Machine-learned estimates follow: all values approximate what the named method would give, and none is a calculation or measurement. Some random noise has been added.

Property: relaxed separation work; system: the Pt(111)-on-La-ended La2SiO5(010) (X1 oxyorthosilicate structure) interface carrying H at 0.30 monolayer coverage (remark: this method failed a lab check: a work of adhesion's change between two substrates); surrogate r2SCAN+rVV10 value: 1.3 J/m2.
Our surrogate r2SCAN+rVV10 estimate of the relaxed adhesion energy (work per area to split the interface, minimized over which surface keeps the impurity) for the interface between Ta(110) and rock salt-type TiN(110) containing 12.4 B atoms per square nanometre (remark: this method has passed no lab check, and failed one on pairs that react) is 3.9 J/m2.
Checked the surrogate r2SCAN relaxed work of separation for the CuZn(110)/wurtzite-type GaN(10-10) junction incorporating C at an areal density of 6.1 nm^-2 (remark: not checked against measurements) and got about 1.2 J/m2.
Entry for an overlayer of Au(111) on ReO3(110) (rhenium trioxide structure) with H impurities at 1.3e15 cm⁻² at the buried interface (remark: this method has passed no lab check, and failed one on pairs that react): surrogate r2SCAN+rVV10 relaxed separation work (lower of the values for leaving the impurity on the film or on the substrate) = 0.5 J/m2.
With the surrogate r2SCAN functional, the separation energy per unit area (after relaxation, impurity kept on the side that minimizes the energy) for an interface holding 5.8 F atoms per square nanometre between Rh(111) and α-silicon nitride-type Si3N4(0001) (remark: not checked against measurements) works out to 0.04 J/m2.
What does surrogate r2SCAN give for the work of separation (relaxed separated slabs minus the joined interface, per unit area, with the impurity on its preferred side) of Sn(100) on B-ended ScB2(11-21) (aluminium diboride structure) with 9.5 atoms of Cr per square nanometre trapped beneath the film (remark: not checked against measurements)? about 2.8 J/m².
For the relaxed work of separation for an interface holding F at an areal density of 7.5 nm^-2 between Ag(001) and HfC(001) (rock salt structure) (remark: this method has passed no lab check, and failed one on pairs that react), the surrogate r2SCAN+rVV10 value is about 1.5 J/m2.
Estimated film-substrate work of separation (including relaxation, with the impurity remaining on the surface where it is more stable) for Co(0001) on SiO2(101) (α-cristobalite structure) with C at an areal density of 9.8 nm^-2 where the two meet (remark: this method failed a lab check: a work of adhesion's change between two substrates) (surrogate r2SCAN+rVV10): about 0.4 J/m².
As for baddeleyite-type HfO2(001) coated with W(110), with N at an areal density of 8.8 nm^-2 at the boundary (remark: this method failed a lab check: a work of adhesion's change between two substrates), the work of separation with surrogate r2SCAN+rVV10 comes out at 1.28 J/m².
For the Bi(0001)/ZrO2(101) (tetragonal zirconia structure) boundary decorated with Cl at 2.57 monolayer coverage (remark: not checked against measurements), the separation energy per unit area (after relaxation, impurity kept on the side that minimizes the energy) expected from surrogate r2SCAN is about 0.04 J/m2.
The surrogate r2SCAN result for the relaxed separation work of the In(101)-on-orthorhombic perovskite-type YAlO3(100) interface carrying 1 ML of Al (remark: not checked against measurements) is 1.2 J/m2.
According to surrogate r2SCAN+rVV10, the separation energy per unit area (after relaxation, impurity kept on the side that minimizes the energy) for an interface holding 10.3 atoms of B per square nanometre between Ag(001) and Ta-ended ε-TaN-type TaN(0001) (remark: this method has passed no lab check, and failed one on pairs that react) equals 2.3 J/m².
The entry for CoAl(110) bonded to B-ended ScB2(0001) (aluminium diboride structure) with Mg at 3.5 atoms per nm² in between (remark: this method has passed no lab check, and failed one on pairs that react) records the surrogate r2SCAN+rVV10 relaxed work of separation (impurity left on the energetically preferred surface) as 1.2 J/m2.
For Co(0001) deposited over 0.11 ML of C on fluorite-type ThO2(111) (remark: this method failed a lab check: a work of adhesion's change between two substrates), we find the surrogate r2SCAN+rVV10 relaxed work of adhesion to be 1.0 J/m².
We consider NiAl(110)/FeSi-type CoSi(001) with a sheet density of 8.7e14 Cl atoms per cm² between film and substrate (remark: this method has passed no lab check, and failed one on pairs that react), for which the surrogate r2SCAN+rVV10 relaxed separation work (lower of the values for leaving the impurity on the film or on the substrate) is about 0.5 J/m2.
Going by surrogate r2SCAN, the interfacial work of separation (both surfaces relaxed, impurity retained by the one that binds it more strongly) for the Cu(111)-on-B-ended Mo2B(001) (CuAl2 structure) interface carrying F at a dose of 1.4e15 cm^-2 (remark: not checked against measurements) should be 0.07 J/m².
